Estimates, from a fitted model

Columns: ML-estimated isotropic shear modulus [GPa]; ML-estimated modulus of elasticity [GPa]; ML-estimated Debye temperature Θ_D [kelvins]; ML-estimated melting point [K]
Zr6Tl16Si7: 27, 72, 172, 1000
In₂Ge (Fm3̄m, No. 225): 9, 26.0, 138, 450
Zn₃CoF₉: 38, 96, 416, 1100
Ba8Sr3Sm2In2O17: 45, 116, 321, 2000
V₂GaC: 120, 279, 592, 2000
Cr2SnRh4O10: 78, 203, 457, 1800
Sn₀.₆Co₀.₄O₂: 90, 232, 523, 1600
GaVO₄: 54, 144, 514, 1300